Ti8SnBi2 (Pm-3m)
functional: ML-r2SCAN
bulk modulus: 104 GPa